Task: estimate the ML-r²SCAN+U result for La2AlGaCo4O10 (P-1).
Answer: compression modulus 137 GPa

Task: estimate the ML-r²SCAN result for chromium in titanium at 650 K.
Answer: free energy of solute segregation to grain boundaries -0.2 eV

Q: What does ML-DD-RSH-CAM give for Te vacancy in Ca3(AlTe3)P (R-3m) (remark: further charges may be stable)?
A: The (+/0) defect level above the top of the valence band is 1.5 eV.

Task: estimate the ML-r²SCAN+rVV10 with HSE06 band edges result for the 1L HfS2/Ru(11-20) interface (remark: this method failed a lab check).
Answer: Schottky barrier to the conduction band 0.6 eV

Task: estimate the ML-r²SCAN result for the La-Sc-Mg compound La14ScMg (P4/mmm).
Answer: estimated band-gap energy 0.0 eV

Task: estimate the ML model of a dielectric-dependent hybrid + spin-orbit coupling result for the β-Al0.25In0.5Ga1.25O3–β-AlIn0.5Ga0.5O3 heterointerface (substrate: β-Al0.25Ga1.75O3(010)) (remark: this method failed a lab check).
Answer: VBO (β-Al0.25In0.5Ga1.25O3 − β-AlIn0.5Ga0.5O3) 0.2 eV

Task: estimate the ML-r²SCAN+rVV10 result for melt-quenched amorphous (ZrO2)0.88(SrO)0.12 (remark: a learned potential made the glass).
Answer: E-modulus 125 GPa

Task: estimate the ML-r²SCAN+rVV10 with HSE06 band edges result for PtGe(001) on Si3Ge(112) [diamond structure (110)] (remark: this method failed a lab check).
Answer: Schottky barrier to the conduction band 0.6 eV

Q: What does ML-HSE06 + spin-orbit coupling give for the SiGe (93.75% Ge)–Ge heterointerface (substrate: Ge(110)) (remark: this method failed a lab check)?
A: The CBO (Ge − Si0.0625Ge0.9375) is 0.0 eV.

Q: What does ML-r²SCAN give for LiGa2VN4 (lithium gallium vanadium nitride) (P2/m)?
A: The estimated band-gap energy is 0.0 eV.

Q: What does ML-r²SCAN+rVV10 with HSE06 band edges give for InTe(111) on AlSb(111)B (remark: this method failed a lab check)?
A: The Schottky barrier to the conduction band is 1.2 eV.

Q: What does ML-r²SCAN+rVV10 give for the 1L arsenene/Au(110) interface?
A: The unrelaxed W_sep is 1.0 J/m^2.